Estimates, from a fitted model

Near room temperature, the ML-estimated lattice constant c of Zr₆Si₂Te [No. 189] is 2.295 angstroms.